Rough figures, taken from calculations and perturbed at random

crystal; system; theory; Eb (neutral pair from neutral constituents, energy cost of separating the pair) [eV]
baddeleyite-type HfO₂; W–Lu complex (WHf–LuHf); approximate HSE; 3.11